Estimates, from a fitted model

ML-estimated band gap [eV]
Bi2Mn2Eu [P-3m1, no. 164] | 0.16
NiTmNaO3 [P-1, no. 2] | 3.2
HgKP | 0.47
CsZrCoO3 | 2.2
FeCu2O4 | 1.0
Bi2Co3V2Li6O14 | 1.9
Ge2Sb2S5 | 1.6
SnIn2Cd6Se11 | 1.6
CaB2Te4 | 1.4
Tb2OS2 | 2.9
Ag3SeCl | 1.0
CuGa0.1Cr0.9O2 | 3.1
Bi0.75Sb0.25SCl | 1.9
InSe0.74Te1.26 | 1.1
ZnLa2S3.8Se0.2 | 2.7
PrBr2.25Cl0.75 | 5.0
Ca2Nb3TlO10 | 3.2
RbCdB2.2Tl0.8O6 | 2.8
TlSb0.85As0.15S2 | 1.7
In1.96Mo0.04O3 | 3.2
RbGe2S4 | 2.9
Cu3As0.47Sb0.53S4 | 1.0
Mo2As2S11 | 1.8
LiCoAlF6 | 5.1
HoFe0.27Cr0.73O3 | 2.2
Ag3As0.17Sb0.83S3 | 2.0
CeBr2.9I0.1 | 3.7
ordered Ba0.5Ca0.5O | 5.0
Sr3Bi0.901Ga0.159N0.97O0.05 | 0.8
CsErZn0.92Hg0.08Se3 | 2.5
EuBe2As2 [P-3m1] | 1.0
Al0.41Ga0.59As | 1.9